In5Th3 [P-6m2] | ML-DFT-PBEsol | intrinsic resistivity at 300 K 70 μΩ-cm